amorphous Si37Sn33Ga30 oxide by ML-r2SCAN+rVV10 (remark: a learned potential made the glass) => E 89 GPa
Al2 La1 V1 (C2/m) by ML-DFT-r2SCAN => shear modulus G 42.7 GPa
NbC(100)/WSi2N4 monolayer junction by ML-r2SCAN+rVV10 with HSE06 band edges (remark: this method failed a lab check) => n-type Schottky barrier height 0.48 eV
Co1 Re1 Sc1 Sn1(010) (Imma) by ML-DFT-r2SCAN => work function 3.83 eV
TlClO4 (Pnma) by ML-DFT-r2SCAN => ε_inf 2.80
Mo1 O7 Rb1 Re1 (Cmc21) by ML-DFT-HSE06 => estimated E_g 3.96 eV
Lu1 Mo1 O4 (P2/c) by ML-r2SCANh => formation energy from the elements -2.91 eV per atom
LaAl0.25In0.75O3/Sr0.5Pb0.5Sn0.5Ti0.5O3 heterojunction, coherently strained to (001)-oriented SrZr0.75Sn0.25O3 by an ML model of a dielectric-dependent hybrid with spin–orbit coupling (remark: this method failed a lab check) => band offset VBM(LaAl0.25In0.75O3) − VBM(Sr0.5Pb0.5Sn0.5Ti0.5O3) -0.45 eV